Surrogate-model predictions

Crystal	Theory	Remark	Work of separation [J/m²]
Nb(110) on V-ended SrVO3(001) (cubic perovskite structure)	ML-estimated r2SCAN+rVV10	this method has passed no lab check, and failed one on pairs that react	3.5
trigonal Ni2In3 (0001) on a cubic Ir (100) substrate	ML-estimated r2SCAN+rVV10	-	3.5
tetragonal TiGa3 (112) on a tetragonal HfO2 (100) substrate	ML-estimated r2SCAN+rVV10	this method failed a lab check: work of separation	1.4
cubic Na (110) on a cubic BeTe (110) substrate	ML-estimated r2SCAN+rVV10	this method failed a lab check: work of separation	0.5
cubic CsCl (110) on a cubic Mg2GeO4 (110) substrate	ML-estimated r2SCAN+rVV10	-	1.1
R-3m RbLaO2(0001) on Cmcm BaZnOS(110)	ML-estimated r2SCAN+rVV10	-	0.4
C2/m NbAs2(001) on R-3m Sr2NI(10-11)	ML-estimated r2SCAN+rVV10	this method failed a lab check: work of separation	0.8
cubic Ag (100) on a rhombohedral NiS (10-11) substrate	ML-estimated r2SCAN+rVV10	-	1.5
cubic ZnGa2O4 (100) on a rhombohedral LaCuO2 (01-12) substrate	ML-estimated r2SCAN+rVV10	-	1.6
hexagonal WN (10-10) on a cubic ScPdSb (100) substrate	ML-estimated r2SCAN+rVV10	this method failed a lab check: work of separation	1.4
Fm-3m Au(111) on Cmcm Pd3Te2(021)	ML-estimated r2SCAN+rVV10	-	1.8
Si-terminated 312 MAX-type Ti3SiC2 (0001) covered by Sc (0001)	ML-estimated r2SCAN+rVV10	this method has passed no lab check, and failed one on pairs that react	4.1
tetragonal Ir3Si (101) on a cubic Mg2Sn (110) substrate	ML-estimated r2SCAN+rVV10	this method failed a lab check: work of separation	2.9
cubic OsSi (110) on a cubic KTaO3 (110) substrate	ML-estimated r2SCAN+rVV10	-	1.6
molybdenum disilicide-type WSi2 (110) covered by K (110)	ML-estimated r2SCAN+rVV10	this method has passed no lab check, and failed one on pairs that react	1
orthorhombic V6Si5 (110) on a cubic Rh (111) substrate	ML-estimated r2SCAN+rVV10	-	5.3
cubic TbAs (100) on a cubic ZnSe (110) substrate	ML-estimated r2SCAN+rVV10	this method failed a lab check: work of separation	0.6
Fm-3m Ni(100) on R-3m Bi(01-12)	ML-estimated r2SCAN+rVV10	-	2.4
tetragonal V3B2 (110) on a cubic ZnGa2O4 (110) substrate	ML-estimated r2SCAN+rVV10	this method failed a lab check: work of separation	4.1
tetragonal Ba2ZrO4 (001) on a hexagonal YCuO2 (11-20) substrate	ML-estimated r2SCAN+rVV10	-	1.4
tetragonal MnF2 (110) on a hexagonal CdSe (10-10) substrate	ML-estimated r2SCAN+rVV10	-	0.6
cubic VIr3 (100) on a cubic SrHg (100) substrate	ML-estimated r2SCAN+rVV10	-	3.3
monoclinic ZrTe3 (001) on a tetragonal Ti5Se4 (100) substrate	ML-estimated r2SCAN+rVV10	-	0.4
tetragonal NbRu (101) on a cubic Gd2O3 (110) substrate	ML-estimated r2SCAN+rVV10	this method failed a lab check: work of separation	2.3